crystal; symmetry; system; functional; remark; valence band maximum below the vacuum level [eV]
triclinic Sc6TeO12(101) surface; #2; -; ML-r²SCAN; -; 6.87
monoclinic Na6Zr2O7(20-1) surface; #15; -; ML-r²SCAN; -; 4.20
monoclinic GeAs2O5(001) surface; #4; -; ML-r²SCAN; -; 6.39
Sr9Gd12WO30; Fmmm; (001) surface; ML-r²SCAN; -; 3.87
In7GaP8; P-1; (113) surface; ML-r²SCAN; -; 5.39
orthorhombic GaPSe(121) surface; #62; -; ML-r2SCAN+rVV10; -; 5.56
triclinic Rb8Ag8Bi7AlCl40(001) surface; #2; -; ML-r²SCAN; -; 6.36
tetragonal tungsten(VI) oxide(113) surface; #129; -; ML-r²SCAN; -; 8.19
tetragonal Ba3Y2Se6(101) surface; #139; -; ML-r²SCAN; -; 4.77
rhombohedral YbBi3HSeCl8(21-31) surface; #146; -; ML-r2SCAN+rVV10; -; 4.20
monoclinic CsK3Bi2O5(001) surface; #8; -; ML-r²SCAN; -; 3.50
orthorhombic Gd2(CN2)NBr(201) surface; #65; -; ML-r²SCAN; -; 4.52
TlSbS2; C2/c; (10-1) surface; ML-r2SCAN+rVV10; -; 4.84
cubic lanthanum gallate(210) surface; -; -; ML-r²SCAN; -; 5.70
hexagonal K2LiInNb2O6(0001) surface; #194; -; ML-r²SCAN; -; 2.28
tetragonal CdLa2GeN4(102) surface; #121; -; ML-r²SCAN; -; 3.51
monoclinic La2Zr2SiO9(11-3) surface; #12; -; ML-r²SCAN; -; 6.28
monoclinic B4Hf3O12(20-1) surface; #12; -; ML-r²SCAN; -; 7.48
orthorhombic Zr3O5(O2); #71; (001)-oriented surface; ML-r²SCAN; -; 7.36
monoclinic Rb2PbO2(211) surface; #15; -; ML-r²SCAN; -; 3.05
monoclinic Sr3Ca2LuAlSn5O18(011) surface; #11; -; ML-r²SCAN; -; 5.25
monoclinic Tl2GeS4(100) surface; #14; -; ML-r²SCAN; -; 5.74
GeSiO4; P2/c; (021) surface; ML-r²SCAN; -; 8.14
cubic neodymium sesquisulfide(111) surface; #206; -; ML-GGA-PBEsol; 4f levels left out; 5.58